ML-r2SCAN meta-GGA gives Pt2Sr3S7 [Cmc2_1] a formation energy of -1.35 eV per atom.

ML-r2SCAN+U predicts that Ta2Mn4O9 [I2_12_12_1] (remark: without LO-TO splitting) has a highest zone-center phonon frequency of 789 cm⁻¹.